# Machine-learning estimates for real and hypothetical materials (not simulated directly)

ML-r2SCAN gives Li9MgTiAl3F24 [P-1, No. 2] a m_e*[001] of 29 m₀.
ML-r2SCAN gives ZrRhAuSn [I-4m2, No. 119] a lowest of the three principal unscreened plasma energies of 2.41 eV.
ML-r²SCAN shifted to the HSE06 gap gives Al2FeRhO6 [P31m, No. 157] an ideal solar cell efficiency η (thickness L = 0.5 μm, direct absorption) of 7.2 %.
ML-GW (G₀W₀@r²SCAN) predicts that FrCoO2 [Cmcm] has a bandgap calculated with spin–orbit coupling (SOC) of 2.31 eV.
ML-r²SCAN+rVV10 gives Ba5ZrAlAs5 [P-3m1] a density of states at the Fermi energy of 0.289 per eV per atom.
ML-r²SCAN+rVV10 gives rock salt-structured TiC (001) with a Pt (111) overlayer (remark: this method failed a lab check) a work of adhesion (capped at twice the metal surface energy) of 3.35 J/m².
ML-r2SCAN gives DyCu4Au [F-43m, No. 216] (remark: 4f levels left out) a bandgap calculated with spin–orbit coupling (SOC) of 0.00 eV.
ML-r2SCAN predicts that AgLiBi2Se4 [I-4, No. 82] has a mean longitudinal optical phonon energy of 17.8 meV.